{"formula": "GeSiB5", "sg": "Cm", "case": "(110) surface", "xc": "ML-r2SCAN+rVV10", "ionisation energy [eV]": 5.08}
{"formula": "Mg4ZnO5", "sg": "R3m", "case": "(11-20) surface", "xc": "ML-r2SCAN+rVV10", "ionisation energy [eV]": 5.40}
{"formula": "monoclinic CsCO2F(10-1)", "sg": "#11", "xc": "ML-r2SCAN+U+rVV10", "ionisation energy [eV]": 6.33}
{"formula": "monoclinic ZnCoF4(311)", "sg": "#15", "xc": "ML-r2SCAN+U", "ionisation energy [eV]": 6.97}
{"formula": "rhombohedral Cu2Sn2Te3(01-15)", "sg": "#166", "xc": "ML-r2SCAN+rVV10", "ionisation energy [eV]": 4.46}
{"formula": "trigonal Cs2LiRhH6(01-12)", "sg": "#164", "xc": "ML-r2SCAN+rVV10", "ionisation energy [eV]": 4.18}
{"formula": "KHf2(PO4)3", "sg": "R-3c", "case": "(0001) surface", "xc": "ML-DFT-r2SCAN", "ionisation energy [eV]": 6.09}
{"formula": "Mg2TiO4", "sg": "C2/m", "case": "(131) surface", "xc": "ML-r2SCAN+rVV10", "ionisation energy [eV]": 6.19}
{"formula": "rhombohedral ZnCd3Ta4O14(11-20)", "sg": "#166", "xc": "ML-DFT-r2SCAN", "ionisation energy [eV]": 6.28}
{"formula": "orthorhombic K2Ba4Hf5O14Cl2(100)", "sg": "#42", "xc": "ML-r2SCAN+rVV10", "ionisation energy [eV]": 5.75}
{"formula": "hexagonal HgO(0001)", "sg": "#194", "xc": "ML-DFT-r2SCAN", "ionisation energy [eV]": 5.88}
{"formula": "tetragonal Ti7Be15CrTc3O36(100)", "sg": "#115", "xc": "ML-r2SCAN+U", "ionisation energy [eV]": 4.64}